Within ML-r²SCAN+rVV10, a rhombohedral KLaS₂(0001)/SiO₂(100) (P4₁2₁2) junction, fit 2 (remark: this method failed a lab check) is found to have a W_sep of 1.12 J m⁻².
Within ML-r²SCAN+rVV10, F-43m BAs(110) on Pm-3m BaZrO3(110) (remark: this method failed a lab check) is found to have a W_sep of 1.58 J m⁻².
P-6m2 WC(10-10) on F-43m BeTe(100) was studied in ML-r²SCAN+rVV10 (remark: this method failed a lab check), where its W_sep equals 1.58 J m⁻².
Within ML-r²SCAN+rVV10, a cubic TiN(100)/cubic Bi₁₂SiO₂₀(110) junction (remark: this method failed a lab check) is found to have a W_sep of 1.24 J m⁻².
a tetragonal Pt₂Si(100)/hexagonal BaAgP(0001) junction was studied in ML-r²SCAN+rVV10 (remark: this method failed a lab check), where its W_sep equals 1.16 J m⁻².
Within ML-r²SCAN+rVV10, a tetragonal CaMoO₄(112)/cubic K₂O(111) junction (remark: this method failed a lab check) is found to have a W_sep of 0.40 J m⁻².
Within ML-r²SCAN+rVV10, a trigonal Ta₂C(011̄1)/cubic TiPtGe(110) junction (remark: this method failed a lab check) is found to have a W_sep of 3.39 J m⁻².
Within ML-r²SCAN+rVV10, a cubic LuPd(110)/orthorhombic Ta₅B₆(010) junction (remark: this method failed a lab check) is found to have a W_sep of 3.61 J m⁻².